According to ML-HSE06 with spin–orbit coupling, the Ga0.3125In0.6875As/GaSb0.625P0.375 heterojunction, strained to GaSb (001) (remark: this method failed a lab check) has a hole barrier from the first layer into the second of -0.4 eV. According to ML-HSE06 with spin–orbit coupling, the ZnTe0.5S0.5/Ge0.96875Si0.03125 heterojunction, strained to Ge (110) (remark: this method failed a lab check) has an electron barrier from the first layer into the second of -0.4 eV.